Estimated by a model fitted to DFT

| Crystal | Symmetry | Case | Theory | Remark | Result |
|---|---|---|---|---|---|
| α-Al2O3 | - | Fe_i interstitial beside C on the Al site | estimated HSE06 | shallow levels aren't counted | thermodynamic +2/+1 level above the valence band 3.38 eV |
| monoclinic HfO2 | - | As on O's site next to Nb on Hf's site | ML-HSE06 | - | pair binding energy at total charge +6 -0.79 eV |
| 4H-SiC | - | N in place of one Si atom paired with Sc on the Si site | ML-predicted HSE06 | - | association energy for N_Si(0) + Sc_Si(-1) → N_Si–Sc_Si(-1) 0.66 eV |
| h-BN | P63/mmc | complex of Mg substituting for B and an extra C atom between lattice sites at nearest-neighbour separation | surrogate HSE06 | - | binding energy (positive if they attract) (Mg_B(-1) + C_i(-2) → Mg_B–C_i(-3)) -0.21 eV |
| diamond | - | F_C-C_i pair | ML-HSE06 | - | binding energy (positive if they attract) (F_C(-1) + C_i(-1) → F_C–C_i(-2)) 5.81 eV |
| β-Si3N4 | - | nearest-neighbor pair of a missing N atom and substitutional Hf on the Si sublattice | estimated HSE06 | shallow levels aren't counted | thermodynamic 0/-1 level above the valence band 2.75 eV |
| rutile GeO2 | P42/mnm | nearest-neighbor pair of interstitial Ni and As substituting for Ge | estimated HSE06 | - | fixed-charge binding energy for As_Ge(+1) + Ni_i(+1) → As_Ge–Ni_i(+2) -0.38 eV |
| monoclinic ZrO2 | - | O at an interstitial site and one Al atom in place of a host Zr atom side by side | ML-predicted HSE06 | shallow levels aren't counted | transition level for +2/+1 relative to the VBM 0.58 eV |